HfO₂ with a Cd₃Lu metal gate, with 7 interfacial O atoms per nm² by ML-r²SCAN (remark: a learned potential made the glass; this method failed a lab check) => effective gate work function φm,eff 4.06 eV
Zr₀.₆Y₀.₄O₁.₈/Si by ML-r2SCAN with hybrid band edges (remark: a learned potential made the glass; this method failed a lab check) => conduction-edge offset (insulator relative to the semiconductor) 1.40 eV
Pd(001) on an Al-terminated γ-LiAlO2-type LiAlO₂(101) substrate by ML-r2SCAN+rVV10 with HSE06 band edges => n-type Schottky barrier 3.73 eV
Sc-Zn compound ScZn₂ in P-3m1, #164 by ML-r²SCAN => estimated bandgap energy 0.00 eV
barium strontium uranium sulfide BaSr₄U₃S₁₄ in Cmce, #64 by ML-r²SCAN => estimated bandgap energy 0.64 eV
Sr2ThCuAgSe5 in C2/m by ML-r2SCAN+rVV10 => effective mass of a hole (m*h) 1.07 mₑ
Sr-Ir-Ag compound Sr₃IrAg in Fmmm, #69 by ML-r²SCAN => bare plasma frequency ωpl 2.75 eV
La₂TiO₅(100)/KNbO₃(010) heterointerface by ML-r2SCAN+rVV10 with HSE06 band edges => valence-band offset (film minus the substrate) 0.13 eV
KNb₀.₅Ta₀.₅O₃/BiY₀.₇₅Al₀.₂₅O₃ heterostructure (substrate: KTaO₃(001)) by an ML model of a dielectric-dependent hybrid with spin–orbit coupling (remark: this method failed a lab check) => conduction-band offset (second layer minus the first layer) 1.27 eV
sodium magnesium selenide Na₂Mg₂₁Se₂₂ in P1, #1 by ML-HSE06 => estimated bandgap energy 3.32 eV
HfO₂ with a Ca₃Hf metal gate by ML-r²SCAN (remark: a learned potential made the glass) => work of adhesion Wad for rigid separation 3.02 J m-2
magnesium copper oxide MgCu₇O₈ in P3m1, #156, Li_Mg by ML-DD-RSH-CAM (remark: further charges may be stable) => (1+/0) CTL above the VBM 0.85 eV
Ta₂Co in contact with ZnO(0001) by ML-r²SCAN => specific interfacial energy -1.97 J m-2
ScWRu2 in Fm-3m by ML-r²SCAN => estimated bandgap energy 0.00 eV
MnP₂O₆(110) in P4₂/mnm, #136 by ML-r2SCAN+U => ionisation energy 6.71 eV
As₁₂Ga₃In in Pmmm, #47 by ML-r²SCAN => bare plasma frequency ωpl 2.01 eV